the Mn8SiGeAu2C4(11-22) surface (space group #187) was studied in ML-r2SCAN, where its work function equals 4.37 eV.

AuMo3Te3 (space group P63/m) was studied in ML-r2SCAN+rVV10, where its formation energy equals -0.19 eV/atom.

Within ML-r2SCAN, Ca3Co2Ni5Pd4Pt2 (space group Pm) is found to have an estimated band gap of 0.00 eV.

Within an ML model of a learned potential, amorphous silicon-antimony-tellurium-selenium (29 at.% Si, 15 at.% Sb, 23 at.% Te and 33 at.% Se) is found to have a density of 4.03 g/cm³.

Within ML-r2SCAN+rVV10, BaSiMo2Se5S (space group Cmcm) (at 300 K) is found to have an isotopically pure lattice thermal conductivity of 4.3 W/(m K).

a film of NbC on Si(001), with B segregated at the interface was studied in ML-r2SCAN, where its interface energy equals 1.06 J/m².

Ag3Zn2 (space group Fdd2) was studied in ML-r2SCAN, where its formation energy equals -0.01 eV/atom.

The (100) surface of Nb6NiCu (space group Pm-3) was studied in ML-r2SCAN, where its surface energy equals 2.40 J/m2.

Within ML-r2SCAN, the SrMg2Pd3(21-32) surface (space group #191) is found to have a work function of 3.38 eV.

ML SnS/TiC(100) was studied in ML-r2SCAN+rVV10, where its unrelaxed work of separation equals 0.70 J/m².

Ba2SrPt (space group #65) was studied in ML-r2SCAN+rVV10, where its formation energy equals -0.52 eV/atom.

Hf2Sc3Cu (space group P4mm) was studied in ML-r2SCAN, where its bulk modulus equals 80 GPa.